ML-r²SCAN+SOC gives Rb₃GaSi₅Te₂PdS₁₂ [P1̄, No. 2] a conduction-band spin splitting of 0 meV.

ML-r²SCAN+U predicts that Sr2Mn2CrO9 [P-1] has a minimum lattice contribution to the thermal conductivity of 1.2 W/(m·K).

ML-DFT-r2SCAN gives ScCoGa12 [P4/mnc] a volume scaling exponent of the magnetic moment of 5.6.

ML-r²SCAN+rVV10 gives NH₄PO₂F₂ [Pnma, No. 62] an atomization energy per atom of 4.1 eV atom⁻¹.

ML-r²SCAN+U shifted to the HSE06 gap predicts that GaVO4 [I41md] has a photon energy at which the direct absorption coefficient reaches 10 μm⁻¹ of 3.0 eV.

ML-r²SCAN with HSE06's shift gives TaHfOx glass (Ta:Hf = 61:39) (remark: a learned potential made the glass; this method failed a lab check) an index of refraction at 633 nm of 2.10.

ML-DFT-r2SCAN predicts that UGa2Sn [Pnma] has a crystal density of 9 g/cm^3.

ML-DFT-HSE06 gives PdTi₃O₈ [I4̄2m, No. 121] a mean atomic volume of 11 Å^3/atom.

ML-r²SCAN with HSE06 band edges gives ScNi₂/β-Ga₂O₃(100) (remark: this method failed a lab check) a Φ_Bp of 4.1 eV.

ML-DFT-HSE06 gives ZnCsO [Immm, No. 71] a predicted band-gap energy (incl. SOC) of 1.8 eV.

ML-DFT-r2SCAN predicts that FeSrRaO₄ [I4mm, No. 107] has an elastic constant C11 of 188 GPa.

ML-DFT-r2SCAN predicts that Zn2Ge2Sb2O9 [R-3m] (at 300 K) has a lattice heat diffusivity of 1.2 mm²/s.

ML-r²SCAN+rVV10 and HSE06 predicts that C2H10F10N2Np2 [C2/c] has a total infrared intensity of 11491 km/mol.

ML-DFT-r2SCAN gives orthorhombic perovskite GaSmO₃ a m*_DOS (electrons) of 0.4 m_e.

ML-DFT-r2SCAN gives Al3Ga2Sn3Au [P-62m] an elastic constant C44 of 10 GPa.

ML-r²SCAN+rVV10 gives tetragonal Ag₂BaGeS₄(110) with a L12 HfIr₃(110) overlayer a shortest distance across the interface of 2.3 Å.